Estimated by a model fitted to DFT

[ML-predicted r2SCAN+rVV10] P63mc BeO(11-20) on Pnma GeS(100): work of separation = 0.34 J/m²
[ML-predicted r2SCAN+rVV10] cubic MgAg(100) grown on cubic CdS(100) (remark: this method failed a lab check: work of separation): work of separation = 1.52 J/m²
[ML-predicted r2SCAN+rVV10] Pnma Ba3GeO(010) on P63mc GaN(11-20): work of separation = 1.11 J/m²
[ML-predicted r2SCAN+rVV10] cubic CoGa(110) grown on cubic TiW(100) [bcc (100)]: work of separation = 3.79 J/m²
[ML-predicted r2SCAN+rVV10] Os(0001) on MgGa2O4(001) (spinel structure) (remark: this method failed a lab check: a work of adhesion's change between two substrates): work of separation = 1.17 J/m²
[ML-predicted r2SCAN+rVV10] Pb(111) on NiSi2(111) (fluorite structure) (remark: this method has passed no lab check, and failed one on pairs that react): work of separation = 1.25 J/m²
[ML-predicted r2SCAN+rVV10] fluorite-type PrH2(110) grown on double perovskite Ca3WO6(001) (remark: this method failed a lab check: work of separation): work of separation = 1.38 J/m²
[ML-predicted r2SCAN+rVV10] L21 Co2FeAl(111) grown on hcp Er(10-10): work of separation = 4 J/m²
[ML-predicted r2SCAN+rVV10] orthorhombic Sr2Si(100) grown on aragonite-type NdBO3(101): work of separation = 1.21 J/m²
[ML-predicted r2SCAN+rVV10] tetragonal MoSi2(001) grown on hexagonal Hf(10-10): work of separation = 4.26 J/m²
[ML-predicted r2SCAN+rVV10] cubic Rb2Te(110) grown on cubic CoCr2O4(110): work of separation = 1.11 J/m²
[ML-predicted r2SCAN+rVV10] Pm-3m LuMg(100) on Fm-3m Cu(111): work of separation = 3.11 J/m²
[ML-predicted r2SCAN+rVV10] P4/nmm BaHfN2(001) on Fm-3m NaBr(100): work of separation = 0.65 J/m²
[ML-predicted r2SCAN+rVV10] Pm-3m SrTl(111) on P312 SrGeTeO6(0001) (remark: this method failed a lab check: work of separation): work of separation = 1.61 J/m²
[ML-predicted r2SCAN+rVV10] L12 VRh3(110) grown on cubic ScSb(100): work of separation = 2.93 J/m²
[ML-predicted r2SCAN+rVV10] cubic YH2(111) grown on cubic K2Se(110) (remark: this method failed a lab check: work of separation): work of separation = 0.5 J/m²